Pm-3m HfIr3(100) on P3121 GeO2(10-11) was studied in ML-r2SCAN+rVV10 with HSE06 band edges (remark: this method failed a lab check), where its Schottky barrier height for electrons equals 0.77 eV.
K3Rb3Te2S in P63/mmc was studied in ML-hybrid DFT (HSE06), where its predicted E_gap equals 2.70 eV.
The (102) face of tantalum gallium silicide (Ta4GaSi) in P4/mcc was studied in ML-DFT (r2SCAN), where its work function equals 4.19 eV.
Within ML-r2SCAN+rVV10 with HSE06 band edges, Fm-3m ZrO2(111) on Pm-3m ScF3(110) is found to have a valence band lineup (ZrO2 measured from ScF3) of 2.95 eV.
Within ML-r2SCAN with HSE06 band edges, Ir2Si on ZnO(000-1) (remark: this method failed a lab check) is found to have a Schottky barrier height for electrons of 0.11 eV.
HfGeO4 (hafnium germanate) in Cmmm was studied in ML-DFT (r2SCAN), where its isotopically pure average lattice thermal conductivity at 300 K (r2SCAN, BTE) equals 19.2 W/mK.
Within ML-r2SCAN+rVV10, lanthanum nickel tin sulfide (La2NiSnS6) in Pmn21 is found to have an incompressibility of 74 GPa.
Within ML-r2SCAN+rVV10 with HSE06 band edges, a GaSe(0001) (P63/mmc)/cubic SrF2(111) junction is found to have a valence band lineup (GaSe measured from SrF2) of 3.93 eV.